Crystal & Space group & Theory & Remark & Result \\
\hline
MnPt gate on a-SiO$_2$ & - & ML-r2SCAN & a learned potential made the glass & unrelaxed W$_{sep}$ 0.8 J m-2 \\
Ag$_2$Sn$_2$TeS$_2$ & P6$_3$/mmc & ML-r2SCAN & - & shear modulus G 15 GPa \\
Ca$_3$YSc$_4$ & R$\bar{3}$m & ML-r²SCAN, quasi-harmonic to first order & - & r²SCAN orientation-averaged coefficient of linear thermal expansion at 300 K 14 10⁻⁶/K \\
NaMg$_2$TlSe$_4$ & I$\bar{4}$2m & ML-r²SCAN+rVV10 & - & CBM effective mass 0.25 m_0 \\